Neural-network predictions for real and hypothetical materials (not calculations).

When LaNi2Ru3Rh3 [Pnma] is calculated with ML-DFT (r2SCAN), the 650 nm reflectance is 71.4 %.

When MnIr2 [Pnma] is calculated with ML-DFT (r2SCAN), the 650 nm reflectance is 65.8 %.

We ran ML-r2SCAN+rVV10 on Rb2V6GeTe9Se [Cmm2] and found that its 650 nm reflectance is 32.4 %.

When La6Pt13Al4 [Im-3m] is calculated with ML-DFT (r2SCAN), the 650 nm reflectance is 55.1 %.

When MnSeS [F-43m] is calculated with ML-DFT (r2SCAN), the 650 nm reflectance is 46.2 %.

When Ti6InGa [Pm-3] is calculated with ML-DFT (r2SCAN), the 650 nm reflectance is 61.3 %.

When Co4Pd12S7 [I-43m] is calculated with ML-r2SCAN+rVV10, the 650 nm reflectance is 53.2 %.

When LuGe (lutetium monogermanide) [Pm-3m] is calculated with ML-DFT (r2SCAN), the 650 nm reflectance is 61.9 %.

When Pd8Ge2Bi [C2/m] is calculated with ML-DFT (r2SCAN), the 650 nm reflectance is 58.1 %.

We ran ML-DFT (r2SCAN) on Zr2RuGe2 [C2/m] and found that its 650 nm reflectance is 50.7 %.

When Hf4Pd12P [Im-3m] is calculated with ML-DFT (r2SCAN), the 650 nm reflectance is 52.0 %.

When Sc2NiGeC [P4/mmm] is calculated with ML-DFT (r2SCAN), the 650 nm reflectance is 50.6 %.